Estimated by a model fitted to DFT

[estimated hybrid DFT (HSE06)] indium phosphide, Mg(In)-F(i) pair (remark: shallow levels aren't counted): ε(0/−2) − E_v = 0.8 eV